Compound	Space group	Theory	min(E_non-FM) − E_FM [meV per magnetic atom]
NiVNbAs	Cmcm	ML-r²SCAN+rVV10	-8